# Machine-learning estimates for possibly hypothetical materials

TiOs–c-BN(110) interface by ML-r²SCAN => interface energy 3.5 J/m²